Machine-learning estimates, not calculations

- Os(0001) on V-ended V3Si(111) (A15 structure): ML-predicted r2SCAN+rVV10 (remark: this method has passed no lab check, and failed one on pairs that react) W_sep 5.28 J/m2
- V3S(101) (I-42m) grown on Mo2B(211) (I4/mcm): ML-predicted r2SCAN+rVV10 W_sep 4.51 J/m2